Neural-network predictions for possibly hypothetical materials (not calculations).

| Crystal | Symmetry | System | Functional | Result |
|---|---|---|---|---|
| Fe₅VMo₄ | P4/mmm, #123 | - | ML-r²SCAN | Poisson's ratio 0.30 |
| Bi₂YbMgRb₂ | P4̄m2, #115 | - | ML-r2SCAN+rVV10 | crystallographic density Dx 5.8 g/cm3 |
| film of rhombohedral NaNO₃(101̄4) on cubic La₂Hf₂O₇(110) | - | - | ML-r2SCAN+rVV10 | minimum interfacial distance 2.2 angstrom |
| In₈Sn₃Ba₃ | Immm, #71 | - | ML-r²SCAN | reflectivity at the bottom of the spectral dip 61 % |
| Mg₂₉Ge₂Bi₂O₃₅ | Cm, #8 | S interstitial | ML-r2SCAN, against HSE06's band edges | min(ET − EV, EC − ET) for the deepest defect level 0.9 eV |
| Pb₃PtTi₂HfO₁₁ | I4̄m2, #119 | - | ML-r2SCAN+rVV10 shifted to the HSE06 gap | Δn at 589 nm 0.04 |
| Cu₄Zr₄Ge₃P | Pnma, #62 | - | ML-r²SCAN | arithmetic mean of the phonon frequencies 183 cm-1 |
| Mg₃Ba₂B₇O₃F₂₅ | C2, #5 | - | ML-r²SCAN | frequency of the highest phonon mode 1303 cm-1 |
| SrTl₂SiTe₄ | I4̄2m, #121 | - | ML-r2SCAN+rVV10 shifted to the HSE06 gap | α_dir(589 nm) 6 per μm |
| OsLaCa₂O₆ | P2₁/c, #14 | - | ML-r²SCAN | elastic stiffness constant C12 125 GPa |
| Hf₂AsS₂ | R3̄m, #166 | - | ML-r2SCAN+rVV10 | ε″ (interband, 5 eV) 8.4 |
| Te₆Ag₅Sb | Immm, #71 | - | ML-r²SCAN | r.m.s. Fermi speed 5.7 ×10⁵ m/s |
| Rh5PtGa4 | P4/mmm | - | ML-r²SCAN | figure of merit ρ0λ 14 ×10⁻¹⁶ Ω m² |
| Na2Ti4O9 | C2/m | - | ML-r²SCAN | mh* (DOS) 12 m_0 |
| Zn₄O₃S | P4̄3m, #215 | - | ML-r²SCAN | arithmetic mean of the phonon frequencies 287 cm-1 |
| ZnPt₃Pd₂ | P6₃/mmc, #194 | - | ML-r²SCAN | solar absorptance at zero transmittance 26 % |